Surrogate-model predictions

{"formula": "CsHgF3(100)/BeO(11-20)", "xc": "estimated r2SCAN+rVV10", "separation work [J/m^2]": 1.5}
{"formula": "V6C5(0001)/LiGa(111)", "xc": "estimated r2SCAN+rVV10", "separation work [J/m^2]": 2.3}
{"formula": "Cu3Au(110)/Cu(111)", "xc": "estimated r2SCAN+rVV10", "separation work [J/m^2]": 3}
{"formula": "Pd3S(001)/ErMg(100)", "xc": "estimated r2SCAN+rVV10", "separation work [J/m^2]": 4.4}
{"formula": "Ti3Al(20-21)/WC(11-20)", "xc": "estimated r2SCAN+rVV10", "separation work [J/m^2]": 5.5}
{"formula": "FePt(001)/NiS(11-20)", "xc": "estimated r2SCAN+rVV10", "separation work [J/m^2]": 3.4}
{"formula": "SrGa4(103)/trigonal La2O3(0001)", "xc": "estimated r2SCAN+rVV10", "remark": "this method failed a lab check: work of separation", "separation work [J/m^2]": 0.9}
{"formula": "Bi2Ir2O7(111)/PdCoO2(0001)", "xc": "estimated r2SCAN+rVV10", "separation work [J/m^2]": 3.3}
{"formula": "ZrTe(11-20)/Ca2AsI(0001)", "xc": "estimated r2SCAN+rVV10", "remark": "this method failed a lab check: work of separation", "separation work [J/m^2]": 0.5}
{"formula": "fcc Co(100)/HoRh(110)", "xc": "estimated r2SCAN+rVV10", "separation work [J/m^2]": 3.4}
{"formula": "Au(100)/GeSe(100)", "xc": "estimated r2SCAN+rVV10", "remark": "this method failed a lab check: work of separation", "separation work [J/m^2]": 1.1}
{"formula": "Ti2O(0001)/TiGa3(112)", "xc": "estimated r2SCAN+rVV10", "separation work [J/m^2]": 3.7}
{"formula": "P63mc CuI(0001)B on F-43m InP(111)A", "xc": "estimated r2SCAN+rVV10", "separation work [J/m^2]": 1.2}
{"formula": "HoRh(111)/Ta2GaC(0001)", "xc": "estimated r2SCAN+rVV10", "separation work [J/m^2]": 4.2}
{"formula": "Nb3Se4(10-10)/MoSi2(101)", "xc": "estimated r2SCAN+rVV10", "separation work [J/m^2]": 1.6}
{"formula": "Na(110) deposited on LaScO3(100)", "xc": "estimated r2SCAN+rVV10", "remark": "this method failed a lab check: a work of adhesion's change between two substrates", "ideal work of separation (W_sep) [J/m^2]": 0.7}
{"formula": "I-42d CuInS2(101) on P63/mmc LiNbO2(0001)", "xc": "estimated r2SCAN+rVV10", "separation work [J/m^2]": 0.8}
{"formula": "P63/mmc Co(0001) on Cmcm Ca3VN3(010)", "xc": "estimated r2SCAN+rVV10", "remark": "this method failed a lab check: work of separation", "separation work [J/m^2]": 1.3}
{"formula": "Pm-3m NbIr3(110) on C2/m Ti8Se3(001)", "xc": "estimated r2SCAN+rVV10", "separation work [J/m^2]": 4.8}
{"formula": "P63mc MgTe(11-20) on Fm-3m AgCl(100)", "xc": "estimated r2SCAN+rVV10", "separation work [J/m^2]": 0.6}
{"formula": "Fm-3m Al(111) on Pm-3m Na3OCl(110)", "xc": "estimated r2SCAN+rVV10", "remark": "this method failed a lab check: work of separation", "separation work [J/m^2]": 0.7}
{"formula": "Nb3Se4(10-10)/bcc W(100)", "xc": "estimated r2SCAN+rVV10", "separation work [J/m^2]": 2.7}
{"formula": "Rh2P(100)/CuS(0001)", "xc": "estimated r2SCAN+rVV10", "separation work [J/m^2]": 2.6}
{"formula": "Pd4Se(001)/YRh2(100)", "xc": "estimated r2SCAN+rVV10", "separation work [J/m^2]": 4.5}